formula & symmetry & method & first moment of the normalized phonon density of states [cm^-1] \\
\hline
CaRhF5 & P2_12_12_1 & ML-r²SCAN & 292 \\
RbSiAsTe & P6_3mc & ML-r²SCAN & 152 \\
Ti4MoNO5 & P3m1 & ML-r²SCAN+U & 366 \\
YTmBi4Sb6 & I4/mmm & ML-r²SCAN & 86 \\
Hg2CdSe3 & Cc & ML-r²SCAN+rVV10 & 107 \\
NaMnFeO4 & P-1 & ML-r²SCAN+U & 373 \\
Mn4Fe2Rh3S12 & P4/nmm & ML-r²SCAN & 226 \\
RhGeS & P21/c & ML-r²SCAN & 235 \\
Sr3MgMn3Pd & P4/mbm & ML-r²SCAN & 120 \\
CaCoSe(BSe3) & Ccc2 & ML-r²SCAN & 221 \\
RbWCl6 & C2/c & ML-r²SCAN+U+rVV10 & 161 \\
BaZnSiO4 & Cm & ML-r²SCAN & 386 \\
ZnAl2SeS3 & P1 & ML-r²SCAN & 249 \\
Rb3NaCr2O8 & P-3m1 & ML-r²SCAN & 328 \\
Mg3Hf2ZrN6 & C2/m & ML-r²SCAN & 367 \\
Ag2PdIrF8 & P-1 & ML-r²SCAN & 243 \\
ZnPtVO4 & C2/c & ML-r²SCAN & 358 \\
Ta5VIr2 & P-4m2 & ML-r²SCAN & 151 \\
ordered Mg0.2Cd0.8O2 & P31m & ML-r²SCAN+U & 325 \\
KAg3Se2 & Fd-3m & ML-r²SCAN & 92 \\
LiMgAlSe3 & Cc & ML-r²SCAN & 213 \\
Zn2AlNbO6 & C2/c & ML-r²SCAN & 385 \\
Ag2MnGeS4 & P-1 & ML-r²SCAN & 184 \\
YBiSn2O7 & Imma & ML-r²SCAN & 324 \\